Ba₄F₂₃Nb₃ (Cc, No. 9)
functional: ML-HSE06
predicted band gap: 6.27 eV

CdMgP₄Sn₂ (I4̄2m, No. 121)
functional: ML-HSE06
predicted band gap: 1.52 eV

Pr(HPoN₃)(PoN₃)·2H₂O (P2₁2₁2₁, No. 19)
functional: ML-HSE06
remark: 4f levels left out
predicted band gap: 2.66 eV

Y12Ag2Sn3GeSe6 (P-42m)
functional: ML-HSE06
predicted band gap: 0.00 eV

Mo₃O₂S₄ (P3m1, No. 156)
functional: ML-HSE06
predicted band gap: 1.31 eV

CaGa₂N₄Sn (I4̄2m, No. 121)
functional: ML-DD-r²SCANH with spin-orbit coupling
predicted band gap: 2.49 eV

InS (indium monosulfide) (P3̄m1, No. 164)
functional: ML-HSE06
predicted band gap: 1.54 eV

K₂SnO₃ (potassium stannate) (P4̄2c, No. 112)
functional: ML-G0W0 with spin-orbit coupling
predicted band gap: 5.04 eV